Estimates for ideal, clean interfaces

* Pd$_{3}$B(110) on Ta$_{4}$N$_{5}$(001): ML-estimated r2SCAN+rVV10 work of separation 2.3 J/m²
* I4/mcm Pt3Ge(211) on Pnma Nb2C(100): ML-estimated r2SCAN+rVV10 work of separation 4.23 J/m²